Estimates, from a fitted model

# ML-estimated volume per atom [Å³]; ML-estimated melting point [kelvins]; ML-estimated enthalpy of formation ΔH_f [eV atom⁻¹]; ML-estimated Debye temperature [K]; ML-estimated hardness [gigapascals]
NiGa4ZnO8, 10.34 1965 -2.1 540 10.8
Ge3Se4, 25.6 767 -0.30 190 1.14
Rh17Ge4, 13.92 1663 -0.20 350 4.12
NaTeO3, 13.08 1109 -1.5 370 3.39
Te4GeH20C, 14.36 333 0.06 170 0.96
NiCu2P2O6, 11.41 1142 -1.8 400 5.9
Au3AlCs8O4, 31.9 864 -1.1 120 1.34
CrH3 (chromium trihydride) (space group Pm-3n), 6.56 802 0.09 670 5.9